| Formula | Symmetry | Theory | Remark | Estimated least direct gap [eV] |
|---|---|---|---|---|
| CsTlSnO3 | No. 15 | ML-HSEsol | - | 3.36 |
| Sm2O2Te | No. 164 | ML-r2SCAN | 4f levels left out | 1.76 |